Approximate values: calculated results with some random noise added.

Approximate DFT-r2SCAN | B in place of Ga or In at the interface of In0.25Ga0.75As on GaAs(001) (0.78×10¹⁴ per cm²) | segregation energy from bulk In₀.₂₅Ga₀.₇₅As | 0.07 eV
With approximate DFT-r2SCAN, the segregation energy from bulk Si₀.₅Ge₀.₅ for Sn in place of Ge or Si at the interface of Si0.5Ge0.5 on Ge(001) (0.78×10¹⁴ per cm²) (remark: the alloy is an ordered stand-in) is about -0.03 eV.
The approximate DFT-r2SCAN functional places the segregation energy from bulk Si₀.₇₅Ge₀.₂₅ for Li in an interfacial interstitial site of the Si-on-Si₀.₇₅Ge₀.₂₅(001) heterostructure (sheet concentration of 0.83×10¹⁴ atoms/cm²) (remark: the alloy is an ordered stand-in) at about 0.05 eV.
We report the approximate DFT-HSE06 energy change on moving the impurity from bulk germanium to the interface for Ge on (001) Si with Mg substitution for either Ge or Si at the interface (sheet concentration of 1.69×10¹⁴ atoms/cm²) as about 0.06 eV.
Approximate DFT-HSE06 | zinc incorporated on aluminum, gallium or indium sites at the interface between In₀.₅Al₀.₅P and the In₀.₅Ga₀.₅P(001) substrate (sheet concentration of 1.55×10¹⁴ atoms/cm²) | segregation energy from bulk In₀.₅Al₀.₅P | -0.14 eV
At the approximate DFT-r2SCAN level, the segregation energy from bulk GaN for magnesium sitting on aluminum or gallium sites where the AlN layer meets the underlying GaN(0001) (sheet concentration of 2.85×10¹⁴ atoms/cm²) is -0.1 eV.
Approximate DFT-r2SCAN energy change on moving the impurity from bulk silicon to the interface for Na as an interstitial at the interface of Si0.75Ge0.25 on Si(110) (0.6×10¹⁴ per cm²) (remark: the alloy is an ordered stand-in): about -0.19 eV.
With approximate DFT-HSE06, the segregation energy from bulk GaAs for interstitial F at the In₀.₂₅Ga₀.₇₅As/GaAs(001) interface (sheet concentration of 1.56×10¹⁴ atoms/cm²) is about -0.3 eV.
Using approximate DFT-r2SCAN, we find that the energy change on moving the impurity from bulk silicon to the interface for an interstitial Cl atom at the Si₀.₅Ge₀.₅-on-Si(001) interface (sheet concentration of 0.84×10¹⁴ atoms/cm²) (remark: the alloy is an ordered stand-in) is 0.0 eV.
In this work, the segregation energy from bulk AlAs for Te in place of As at the interface of AlAs on GaAs(001) (1.56×10¹⁴ per cm²) at the approximate DFT-r2SCAN level is about 0.0 eV.
Q: What is the approximate DFT-r2SCAN segregation energy from bulk Si₀.₇₅Ge₀.₂₅ for zinc occupying germanium or silicon sites at the interface of silicon grown on (001)-oriented Si₀.₇₅Ge₀.₂₅ (sheet concentration of 0.83×10¹⁴ atoms/cm²) (remark: the alloy is an ordered stand-in)? A: about 0.06 eV.
If you need the segregation energy from bulk In₀.₅Al₀.₅P for N substituting for P at the In₀.₅Al₀.₅P/In₀.₅Ga₀.₅P(001) heterointerface (sheet concentration of 1.55×10¹⁴ atoms/cm²), approximate DFT-r2SCAN gives about -0.04 eV.
Method: approximate DFT-r2SCAN; property: segregation energy from bulk AlAs; structure: cadmium sitting on aluminum or gallium sites where the AlAs layer meets the underlying GaAs(001) (sheet concentration of 0.78×10¹⁴ atoms/cm²); value: about -0.11 eV.
The table lists the approximate DFT-r2SCAN segregation energy from bulk Al₀.₅Ga₀.₅As for iron sitting on aluminum or gallium sites where the Al₀.₅Ga₀.₅As layer meets the underlying GaAs(001) (sheet concentration of 1.56×10¹⁴ atoms/cm²) as -0.05 eV.
The segregation energy from bulk GaAs obtained with approximate DFT-r2SCAN for manganese sitting on gallium or indium sites where the In₀.₂₅Ga₀.₇₅As layer meets the underlying GaAs(001) (sheet concentration of 1.56×10¹⁴ atoms/cm²) is about -0.23 eV.
Applied to Ge on (110) Si with N substitution for either Ge or Si at the interface (sheet concentration of 1.59×10¹⁴ atoms/cm²) (remark: another sort of site lies lower), approximate DFT-HSE06 gives the energy change on moving the impurity from bulk germanium to the interface as about -0.63 eV.
